These calculated values have been blurred a little, so none is exact

According to approximate HSE06 hybrid DFT, the tungsten–nitrogen complex (W_Hf–N_O) in HfZrO₄ (#7) (atomically ordered alloy) (remark: a level of N_O–W_Hf may be missing) has a binding energy (neutral pair from neutral constituents, positive = bound) of 2.38 eV.
At the approximate HSE06 hybrid DFT level, the titanium–lithium complex (Ti_Ga–Li_Ga) in monoclinic Ga₂O₃ shows a binding energy (Li_Ga× + Ti_Ga• ⇌ (Li_Ga–Ti_Ga)•, positive = bound) of 0.55 eV.
At the approximate HSE06 hybrid DFT level, C on B's site next to O on N's site in BN (F-43m) shows a binding energy (neutral pair from neutral constituents, positive = bound) of 3.34 eV.
According to approximate HSE06 hybrid DFT, the nitrogen–manganese complex (Nᵢ–Mn_Ga) in wurtzite GaN has a binding energy (Mn_Ga′ + Nᵢ• ⇌ (Mn_Ga–Nᵢ)×, positive = bound) of 1.47 eV.
At the approximate HSE06 hybrid DFT level, Al on Si's site next to N on O's site in Si2N2O (Cmc21) shows a binding energy (neutral pair from neutral constituents, positive = bound) of -0.11 eV.
At the approximate HSE06 hybrid DFT level, the nitrogen–lanthanum complex (N_O–La_Zr) in monoclinic ZrO₂ shows a binding energy (La_Zr′ + N_O• ⇌ (La_Zr–N_O)×, positive = bound) of 0.46 eV.
At the approximate HSE06 hybrid DFT level, the vacancy–phosphorus complex (V_N–P_Si) in β-Si₃N₄ (#176) (remark: P_Si–v_N can rearrange into a lower defect) shows a binding energy (P_Si• + V_N′ ⇌ (P_Si–V_N)×, positive = bound) of 2.39 eV.
At the approximate HSE06 hybrid DFT level, In on Hf's site next to Sc on Hf's site in monoclinic HfO2 (P21/c) shows a binding energy (EF at the CBM, positive = bound) of 0.02 eV.
According to approximate HSE06 hybrid DFT, the vacancy–phosphorus complex (V_Zn–P_Te) in zinc-blende ZnTe (remark: P_Te–v_Zn can rearrange into a lower defect) has a binding energy (P_Te′ + V_Zn′′ ⇌ (P_Te–V_Zn)′′′, positive = bound) of -0.94 eV.
At the approximate HSE06 hybrid DFT level, Hf on Al's site next to Si on Al's site in α-Al2O3 (R-3c) shows a binding energy (EF at the VBM, positive = bound) of -0.14 eV.
According to approximate HSE06 hybrid DFT, an oxygen divacancy (V_O–V_O) in alpha-quartz GeO₂ (#152) (remark: v_O–v_O(+4) may not be converged) has a binding energy (V_O•• + V_O•• ⇌ (V_O–V_O)••••, positive = bound) of 0.02 eV.
At the approximate HSE06 hybrid DFT level, the yttrium–indium complex (Y_Sn–In_Sn) in romarchite (SnO) shows a binding energy (EF at the CBM, positive = bound) of 0.37 eV.
At the approximate HSE06 hybrid DFT level, the vacancy–aluminum complex (V_O–Al_Si) in zircon-type HfSiO₄ shows a binding energy (EF at the VBM, positive = bound) of 0.9 eV.
According to approximate HSE06 hybrid DFT, Ga on Cd's site next to a vacancy of Cd in zinc-blende CdTe (F-43m) has a binding energy (Ga_Cd• + V_Cd× ⇌ (Ga_Cd–V_Cd)•, positive = bound) of 0.02 eV.
At the approximate HSE06 hybrid DFT level, the vacancy–aluminum complex (V_La–Al_La) in hexagonal La₂O₃ (#164) (remark: the host may rearrange around Al_La–v_La(0); Al_La–v_La can rearrange into a lower defect; the host may rearrange around v_La(0)) shows a binding energy (Al_La× + V_La× ⇌ (Al_La–V_La)×, positive = bound) of 0.94 eV.
According to approximate HSE06 hybrid DFT, the zirconium–carbon complex (Zr_In–C_O) in bixbyite In₂O₃ (#206) (remark: C_O–Zr_In(+7) may not be converged; C_O(+6) may not be converged) has a binding energy (C_O•••••• + Zr_In• ⇌ (C_O–Zr_In)•••••••, positive = bound) of -2.53 eV.
According to approximate HSE06 hybrid DFT, the sulfur–lithium complex (S_N–Li_Al) in wurtzite AlN (#186) has a binding energy (Li_Al′′ + S_N• ⇌ (Li_Al–S_N)′, positive = bound) of 1.98 eV.
According to approximate HSE06 hybrid DFT, the nitrogen–carbon complex (Nᵢ–C_Si) in diamond cubic Si (#227) has a binding energy (C_Si× + Nᵢ• ⇌ (C_Si–Nᵢ)•, positive = bound) of 0.43 eV.
According to approximate HSE06 hybrid DFT, the hydrogen–tin complex (Hᵢ–Sn_In) in InGaZnO₄ (#10) (atomically ordered alloy) has a binding energy (EF at the VBM, positive = bound) of -0.4 eV.
According to approximate HSE06 hybrid DFT, the phosphorus–arsenic complex (P_Ge–As_Si) in zinc-blende SiGe (atomically ordered alloy) (remark: As_Si–P_Ge can rearrange into a lower defect) has a binding energy (As_Si• + P_Ge• + e⁻ ⇌ (As_Si–P_Ge)•, positive = bound) of -0.63 eV.
At the approximate HSE06 hybrid DFT level, the magnesium–carbon complex (Mg_Si–C_Si) in 4H-SiC (#186) shows a binding energy (C_Si× + Mg_Si′ ⇌ (C_Si–Mg_Si)′, positive = bound) of 0.46 eV.
According to approximate HSE06 hybrid DFT, the nitrogen–indium complex (N_Se–In_Zn) in zinc-blende ZnSe has a binding energy (In_Zn• + N_Se′ ⇌ (In_Zn–N_Se)×, positive = bound) of 0.53 eV.
At the approximate HSE06 hybrid DFT level, the potassium–sulfur complex (Kᵢ–S_O) in low quartz (SiO₂) (remark: S_O–K_i(+2) is lower with its parts further apart) shows a binding energy (S_O• + Kᵢ• ⇌ (S_O–Kᵢ)••, positive = bound) of -1.34 eV.
According to approximate HSE06 hybrid DFT, the silicon–lithium complex (Si_Zn–Li_Zn) in wurtzite ZnO (remark: Li_Zn probably holds its hole too weakly here) has a binding energy (EF at midgap, positive = bound) of 0.96 eV.